Surrogate-model predictions

estimated HSE06 run on low quartz (silica), B–Cd complex (B_Si–Cd_Si) (remark: shallow levels aren't counted) finished: transition level above valence band (0/-1) = 1.89 eV
ML-predicted HSE06 run on rutile germanium dioxide [P42/mnm], Ca–Mg complex (Ca_Ge–Mg_Ge) (remark: shallow levels aren't counted) finished: transition level above valence band (-3/-4) = 2.69 eV
ML-predicted HSE06 run on gallium nitride (GaN), Zr–Fe complex (Zr_Ga–Fe_i) (remark: shallow levels aren't counted) finished: transition level above valence band (+3/+2) = 0.39 eV
estimated HSE06 run on zirconium silicate (ZrSiO4) [I41/amd], Ti–Cr complex (Ti_Zr–Cr_i) (remark: shallow levels aren't counted) finished: transition level above valence band (-1/-2) = 5.95 eV
surrogate HSE06 run on beta-silicon nitride, Mg–Sr complex (Mg_Si–Sr_Si) (remark: shallow levels aren't counted) finished: transition level above valence band (-2/-3) = 2.79 eV
estimated HSE06 run on monoclinic ZrO2 [P21/c], C on O's site next to Mo on Zr's site (remark: shallow levels aren't counted) finished: transition level above valence band (0/-1) = 3.56 eV
surrogate HSE06 run on hexagonal lanthanum oxide, C–Cl complex (C_O–Cl_O) (remark: shallow levels aren't counted) finished: transition level above valence band (+1/0) = 3.13 eV
ML-estimated HSE06 run on baddeleyite-type hafnium oxide, Lu–N complex (Lu_Hf–N_O) (remark: shallow levels aren't counted) finished: transition level above valence band (+3/+2) = 1.52 eV
surrogate HSE06 run on MgO [Fm-3m], N on O's site next to Zr on Mg's site (remark: shallow levels aren't counted) finished: transition level above valence band (+2/+1) = 0.73 eV
surrogate HSE06 run on carbon (C) [Fd-3m], Sn–Co complex (Sn_C–Co_i) (remark: shallow levels aren't counted) finished: transition level above valence band (0/-1) = 4.11 eV
ML-predicted HSE06 run on rutile TiO2 [P42/mnm], La on Ti's site next to Si on Ti's site (remark: shallow levels aren't counted) finished: transition level above valence band (+1/0) = 0.54 eV
surrogate HSE06 run on monoclinic gallium oxide, Fe–Ni complex (Fe_Ga–Ni_i) (remark: shallow levels aren't counted) finished: transition level above valence band (+1/0) = 3.23 eV
estimated HSE06 run on cubic yttrium oxide, N–Sn complex (N_O–Sn_Y) (remark: shallow levels aren't counted) finished: transition level above valence band (+5/+4) = 0.55 eV
ML-estimated HSE06 run on gallium arsenide (GaAs), In–Na complex (In_Ga–Na_Ga) (remark: shallow levels aren't counted) finished: transition level above valence band (0/-1) = 0.15 eV
surrogate HSE06 run on 4H-silicon carbide, substitutional vanadium impurity at the Si site next to a substitutional vanadium impurity at the Si site (remark: shallow levels aren't counted) finished: transition level above valence band (-1/-2) = 2.59 eV
surrogate HSE06 run on bixbyite In2O3 [Ia-3], Li on In's site next to a vacancy of In (remark: shallow levels aren't counted) finished: transition level above valence band (+2/+1) = 0.2 eV
ML-predicted HSE06 run on boron nitride (BN) [F-43m], Ti–Be complex (Ti_B–Be_i) (remark: shallow levels aren't counted) finished: transition level above valence band (+3/+2) = 2.15 eV
ML-predicted HSE06 run on wurtzite ZnO [P63mc], C on O's site next to Si on Zn's site (remark: shallow levels aren't counted) finished: transition level above valence band (+2/+1) = 0.61 eV
estimated HSE06 run on cassiterite (tin dioxide), Ca–K complex (Ca_Sn–K_i) (remark: shallow levels aren't counted) finished: transition level above valence band (+1/0) = 0.62 eV
estimated HSE06 run on zinc-blende Si0.5Ge0.5, Ba–H complex (Ba_Si–H_i), ordered alloy (remark: shallow levels aren't counted) finished: transition level above valence band (0/-1) = 0.47 eV
surrogate HSE06 run on IGZO (InGaZnO4) [P2/m], Ag–La complex (Ag_Zn–La_In), ordered alloy (remark: shallow levels aren't counted) finished: transition level above valence band (0/-1) = 0.97 eV
ML-predicted HSE06 run on alpha-Al2O3 [R-3c], I on O's site next to Mg on Al's site (remark: shallow levels aren't counted) finished: transition level above valence band (+2/+1) = 1.01 eV
surrogate HSE06 run on alpha-tin monoxide, Al–Mo complex (Al_Sn–Mo_Sn) (remark: shallow levels aren't counted) finished: transition level above valence band (+1/0) = 0.6 eV
ML-HSE06 run on diamond cubic Si [Fd-3m], interstitial Fe next to interstitial Li (remark: shallow levels aren't counted) finished: transition level above valence band (+2/+1) = 0.31 eV
ML-estimated HSE06 run on ordered Hf0.5Zr0.5O2 [Pc], K–P complex (K_Hf–P_Hf), ordered alloy (remark: shallow levels aren't counted) finished: transition level above valence band (0/-2) = 1.76 eV
estimated HSE06 run on antiferrodistortive strontium titanate, Sc–Mn complex (Sc_Ti–Mn_i) (remark: shallow levels aren't counted) finished: transition level above valence band (0/-1) = 2.76 eV
ML-HSE06 run on molybdenite (molybdenum disulfide) [P63/mmc], Re–F complex (Re_Mo–F_i) (remark: shallow levels aren't counted) finished: transition level above valence band (0/-1) = 1.37 eV
estimated HSE06 run on CuAu-I ordered In0.5Ga0.5As, Fe–Y complex (Fe_In–Y_In), ordered alloy (remark: shallow levels aren't counted) finished: transition level above valence band (0/-1) = 0.4 eV
surrogate HSE06 run on zinc-blende ZnSe [F-43m], Ge on Zn's site next to P on Se's site (remark: shallow levels aren't counted) finished: transition level above valence band (+1/-1) = 1.9 eV